README: all listed values are machine-learned estimates of what the stated method would give and should not be cited as calculations or measurements. Some random noise has been added.

Density functional theory with ML-predicted HSE06 puts the binding energy (cost of moving the two defects far apart, all species neutral) for the nearest-neighbour pair of Re occupying one Sr site and the V_O defect in SrTiO3 (I4/mcm) at about 1.3 eV.
For reference, the ML-predicted HSE06 complex binding energy (sum of the two neutral formation energies minus that of the neutral pair) for a substitutional F atom next to a substitutional Na atom in C (Fd-3m) is 7.2 eV.
Question: For the Cl-on-F substitution and Mg at a site normally held by Ca on neighbouring sites in CaF2, what is the neutral complex binding energy in ML-predicted HSE06? Answer: about 1.7 eV.
Result for a vacant O site and Y substituting for Ga side by side in Ga2O3, ML-predicted HSE06 level, neutral binding energy (referenced to the two isolated neutral defects, positive if pairing is favoured): 0.18 eV.
For the nearest-neighbour configuration of As substituting for N and the vanadium-on-Al substitution in AlN (P63mc) (remark: all defects neutral), we find the ML-predicted HSE06 binding energy to be about 1.21 eV.
In ML-predicted HSE06, the pair stabilization energy (energy saved by combining two neutral defects into a neutral complex) associated with one F atom in an interstitial position immediately neighbouring Br on the O sublattice in GeO2 (P42/mnm) is 2.6 eV.
Within ML-predicted HSE06, the neutral complex binding energy for Fe at an interstitial site with substitutional As on the O site as its nearest neighbour in BeO (P63mc) comes to about 5.8 eV.
For the binding energy (cost of moving the two defects far apart, all species neutral) for the nearest-neighbour pair of one Zn atom in an interstitial position and Mo on the Zn sublattice in zinc-blende ZnS, the ML-predicted HSE06 value is about 1.4 eV.
Q: What is the ML-predicted HSE06 association energy (energy released on pairing, with all species neutral) for a complex of a single Hf adatom and H occupying one S site at nearest-neighbour separation in monolayer MoS2? A: 1.8 eV.
Evaluating the defect-defect binding energy for the nearest-neighbour configuration of La at a site normally held by Cd and Au substituting for Cd in zinc-blende CdTe (remark: all defects neutral) with ML-predicted HSE06 gives 1.7 eV.
With ML-predicted HSE06, the neutral-state binding energy for a single As atom replacing O adjacent to Cr substituting for Ti in rutile TiO2 is about 0.3 eV.
If ML-predicted HSE06 is used for S on the O sublattice and substitutional Sb on the O site in adjacent positions in the quartz-type GeO2 lattice, the resulting pair binding strength (energy by which the neutral pair lies below its separate neutral constituents) is about -0.7 eV.
In the case of the first-neighbour pair formed by Co at a site normally held by Cd and substitutional Ge on the Cd site in CdTe, the pairing energy (isolated neutral defects minus neutral pair, positive if bound) from ML-predicted HSE06 is 0.7 eV.
What does ML-predicted HSE06 give for the pair binding energy (neutral charge states, negative if unbound) of Y occupying one La site paired with the Br-on-O substitution at nearest-neighbour distance in rhombohedral LaAlO3? about 1.8 eV.
With ML-predicted HSE06, the pair binding strength (energy by which the neutral pair lies below its separate neutral constituents) for the Cl interstitial in the first coordination shell of Te at a site normally held by O in SnO2 (P42/mnm) is about 2.5 eV.
